ML-r²SCAN with HSE06's shift gives amorphous Ge38Se31Sb31 (remark: a learned potential made the glass; this method failed a lab check) a predicted optical band gap E<sub>g</sub> from the Tauc plot of 0.41 eV.

ML-r²SCAN with HSE06's shift predicts that melt-quenched amorphous ZrHfON (34 at.% Zr, 4.2 at.% Hf, 32.8 at.% O and 29.1 at.% N) (remark: a learned potential made the glass; this method failed a lab check) has a predicted optical band gap E<sub>g</sub> from the Tauc plot of 3.03 eV.

ML-r²SCAN with HSE06's shift predicts that amorphous Ge26Sb28Zn46 (remark: a learned potential made the glass; this method failed a lab check) has a predicted optical band gap E<sub>g</sub> from the Tauc plot of 0.62 eV.

ML-r²SCAN with HSE06's shift predicts that melt-quenched amorphous tantalum silicon hafnium oxide (Ta<sub>0.52</sub>Si<sub>0.36</sub>Hf<sub>0.12</sub>O<sub>2.26</sub>) (remark: a learned potential made the glass; this method failed a lab check) has a predicted optical band gap E<sub>g</sub> from the Tauc plot of 5.00 eV.

ML-r²SCAN with HSE06's shift predicts that melt-quenched amorphous lanthanum hafnium zirconium oxide (La<sub>0.47</sub>Hf<sub>0.39</sub>Zr<sub>0.14</sub>O<sub>1.765</sub>) (remark: a learned potential made the glass; this method failed a lab check) has a predicted optical band gap E<sub>g</sub> from the Tauc plot of 5.33 eV.

ML-r²SCAN with HSE06's shift predicts that melt-quenched amorphous yttrium lanthanum tungsten oxide (Y<sub>0.42</sub>La<sub>0.31</sub>W<sub>0.27</sub>O<sub>1.905</sub>) (remark: a learned potential made the glass; this method failed a lab check) has a predicted optical band gap E<sub>g</sub> from the Tauc plot of 4.40 eV.

ML-r²SCAN with HSE06's shift predicts that melt-quenched amorphous lanthanum zirconium silicon oxide (La<sub>0.71</sub>Zr<sub>0.16</sub>Si<sub>0.13</sub>O<sub>1.645</sub>) (remark: a learned potential made the glass; this method failed a lab check) has a predicted optical band gap E<sub>g</sub> from the Tauc plot of 5.26 eV.

ML-r²SCAN with HSE06's shift gives melt-quenched amorphous silicon strontium aluminum oxide (Si<sub>0.58</sub>Sr<sub>0.23</sub>Al<sub>0.19</sub>O<sub>1.675</sub>) (remark: a learned potential made the glass; this method failed a lab check) a predicted optical band gap E<sub>g</sub> from the Tauc plot of 6.44 eV.

ML-r²SCAN with HSE06's shift gives amorphous Hf96Al4 oxide (remark: a learned potential made the glass; this method failed a lab check) a predicted optical band gap E<sub>g</sub> from the Tauc plot of 5.48 eV.

ML-r²SCAN with HSE06's shift predicts that amorphous Ta23As29Se48 (remark: a learned potential made the glass; this method failed a lab check) has a predicted optical band gap E<sub>g</sub> from the Tauc plot of 1.64 eV.

ML-r²SCAN with HSE06's shift predicts that melt-quenched amorphous AlGaON (36.6 at.% Al, 6 at.% Ga, 44.8 at.% O and 12.6 at.% N) (remark: a learned potential made the glass; this method failed a lab check) has a predicted optical band gap E<sub>g</sub> from the Tauc plot of 4.30 eV.

ML-r²SCAN with HSE06's shift predicts that melt-quenched amorphous zirconium silicon yttrium boron oxide (Zr<sub>0.4</sub>Si<sub>0.3</sub>Y<sub>0.25</sub>B<sub>0.05</sub>O<sub>1.85</sub>) (remark: a learned potential made the glass; this method failed a lab check) has a predicted optical band gap E<sub>g</sub> from the Tauc plot of 5.50 eV.

ML-r²SCAN with HSE06's shift gives melt-quenched amorphous S-Te-As (37 at.% Te and 23 at.% As, balance S) (remark: a learned potential made the glass; this method failed a lab check) a predicted optical band gap E<sub>g</sub> from the Tauc plot of 0.92 eV.

ML-r²SCAN with HSE06's shift gives melt-quenched amorphous indium germanium silicon titanium oxide (In<sub>0.31</sub>Ge<sub>0.28</sub>Si<sub>0.24</sub>Ti<sub>0.17</sub>O<sub>1.845</sub>) (remark: a learned potential made the glass; this method failed a lab check) a predicted optical band gap E<sub>g</sub> from the Tauc plot of 4.18 eV.

ML-r²SCAN with HSE06's shift gives melt-quenched amorphous tungsten titanium silicon oxide (W<sub>0.4</sub>Ti<sub>0.37</sub>Si<sub>0.23</sub>O<sub>2.4</sub>) (remark: a learned potential made the glass; this method failed a lab check) a predicted optical band gap E<sub>g</sub> from the Tauc plot of 4.16 eV.

ML-r²SCAN with HSE06's shift predicts that amorphous Ti76La24 oxide (remark: a learned potential made the glass; this method failed a lab check) has a predicted optical band gap E<sub>g</sub> from the Tauc plot of 4.21 eV.

ML-r²SCAN with HSE06's shift predicts that amorphous Ge44Ti38Al18 oxide (remark: a learned potential made the glass; this method failed a lab check) has a predicted optical band gap E<sub>g</sub> from the Tauc plot of 4.47 eV.

ML-r²SCAN with HSE06's shift gives melt-quenched amorphous AlSiON (24.7 at.% Al, 14.5 at.% Si, 49.8 at.% O and 10.9 at.% N) (remark: a learned potential made the glass; this method failed a lab check) a predicted optical band gap E<sub>g</sub> from the Tauc plot of 5.50 eV.

ML-r²SCAN with HSE06's shift predicts that amorphous Si71La21Al8 oxide (remark: a learned potential made the glass; this method failed a lab check) has a predicted optical band gap E<sub>g</sub> from the Tauc plot of 6.59 eV.

ML-r²SCAN with HSE06's shift gives melt-quenched amorphous silicon tantalum aluminum zirconium oxide (Si<sub>0.37</sub>Ta<sub>0.24</sub>Al<sub>0.21</sub>Zr<sub>0.18</sub>O<sub>2.015</sub>) (remark: a learned potential made the glass; this method failed a lab check) a predicted optical band gap E<sub>g</sub> from the Tauc plot of 5.19 eV.

ML-r²SCAN with HSE06's shift predicts that melt-quenched amorphous tin indium tungsten zinc oxide (Sn<sub>0.69</sub>In<sub>0.12</sub>W<sub>0.1</sub>Zn<sub>0.09</sub>O<sub>1.95</sub>) (remark: a learned potential made the glass; this method failed a lab check) has a predicted optical band gap E<sub>g</sub> from the Tauc plot of 2.82 eV.

ML-r²SCAN with HSE06's shift predicts that melt-quenched amorphous SiHfAlON (15.7 at.% Si, 10.7 at.% Hf, 9.3 at.% Al, 59.9 at.% O and 4.5 at.% N) (remark: a learned potential made the glass; this method failed a lab check) has a predicted optical band gap E<sub>g</sub> from the Tauc plot of 5.38 eV.

ML-r²SCAN with HSE06's shift predicts that amorphous Si14In5S53Te28 (remark: a learned potential made the glass; this method failed a lab check) has a predicted optical band gap E<sub>g</sub> from the Tauc plot of 0.97 eV.

ML-r²SCAN with HSE06's shift gives melt-quenched amorphous sodium tantalum zirconium aluminum oxide (Na<sub>0.59</sub>Ta<sub>0.3</sub>Zr<sub>0.06</sub>Al<sub>0.05</sub>O<sub>1.24</sub>) (remark: a learned potential made the glass; this method failed a lab check) a predicted optical band gap E<sub>g</sub> from the Tauc plot of 5.02 eV.